{"compound": "hexagonal Sn2MnTa6", "space_group": "P-62m, no. 189", "method": "ML-r2SCAN", "speed of sound (transverse waves) [km/s]": 2.29}
{"compound": "Li4BaB10O16(OH)4", "space_group": "Pnc2", "method": "ML-r2SCAN", "speed of sound (transverse waves) [km/s]": 3.71}
{"compound": "triclinic RaAsO3", "space_group": "P1, no. 1", "method": "ML-r2SCAN", "speed of sound (transverse waves) [km/s]": 1.63}
{"compound": "tetragonal Ru3Hg3Ag2Y4Sr4", "space_group": "I4/mmm, no. 139", "method": "ML-r2SCAN", "speed of sound (transverse waves) [km/s]": 1.81}